Estimates, from a fitted model

Note that the room-temperature ML-estimated electrical resistivity of Mo2Al2N is 130 microhm-centimetres.